Surrogate-model predictions for possibly hypothetical materials (not calculations).

Fr2KLi2I5 [Pnma, orthorhombic]
functional: ML-r2SCAN
ΔEf: -1.6 eV atom⁻¹

K3As(0001) with a ScPd3(100) overlayer
functional: ML-r2SCAN+rVV10
remark: this method failed a lab check
work of interfacial separation: 1.1 J/m²

a-Si0.83La0.17O0.641N0.849
functional: ML-r2SCAN
remark: a learned potential made the glass
DC dielectric constant: 10

H2Si2O3 [R-3m, rhombohedral]
functional: ML-r2SCAN
effective mass of electrons: 0.9 m_0

Ho3P2S [Immm, orthorhombic]
functional: ML-r2SCAN
remark: 4f levels left out
predicted Eg: 0.0 eV

Y2AlN3 [C2/c, monoclinic]
functional: ML-r2SCAN+rVV10
shear elastic modulus: 89 GPa

Sn(100) on C40-type TaSi2(11−21)
functional: ML-r2SCAN+rVV10
remark: this method failed a lab check
work of separation (WoS): 1.8 J/m²

Mn2(SeO3)F2 [Pnma, orthorhombic]
functional: ML-r2SCAN
hole effective mass: 11 m_0